Surrogate-model predictions

formula & functional & remark & work of separation [J/m²] \\
\hline
WC-type ZrTe(10$\bar{1}$0) on pyrite-type RuSe$_2$(100) & ML-r2SCAN+rVV10 & this method failed a lab check: work of separation & 0.5 \\
tetragonal PaAs$_2$(001) on cubic InP(110) & ML-r2SCAN+rVV10 & this method failed a lab check: work of separation & 1.1 \\
Pnma Li3PO4(101) on I-42d MgGeAs2(100) & ML-r2SCAN+rVV10 & - & 0.8 \\
cubic ZrOS(110) on tetragonal LaOF(100) & ML-r2SCAN+rVV10 & - & 2 \\